Estimated by a model fitted to DFT

ML-estimated r²SCAN+rVV10 predicts that cubic TiN(100) on top of tetragonal Mn<sub>2</sub>Au(001) has a work of separation of 2.16 J/m².
ML-estimated r²SCAN+rVV10 gives Cmcm ZrSi2(001) on P4/mmm FeNi(001) a work of separation of 3.81 J/m².